Calculated results with some random noise added

- 4H-SiC [P63mc], Ga on Si's site next to P on Si's site: approximate HSE06 binding energy (positive if they attract) (Fermi level at the conduction band's bottom) 0.58 eV
- monoclinic HfO2 [P21/c], Si on Hf's site next to a vacancy of O: approximate HSE06 (remark: some electrons of Si_Hf(-2) may be the host's own) binding energy (positive if they attract) (Si_Hf(-2) + v_O(0) → Si_Hf–v_O(-2)) 1.03 eV